Formula, Space group, Case, Method, Remark, Result
DyCd, Pm-3m, (211) surface, ML-r²SCAN, -, WF 3.35 eV
PrAl2Ge2(105) surface, I4/mmm, -, ML-r²SCAN, -, surface formation energy 0.66 J/m^2
Mn3O2(BO3), Pbam, -, ML-HSE, -, electronic dielectric constant 4.72
"fluorite ThO2(110)/cubic BaZrO3(110) interface, coincidence cell 2", -, -, ML-r2SCAN+rVV10, this method failed a lab check, ideal work of separation (W_sep) 1.53 J/m^2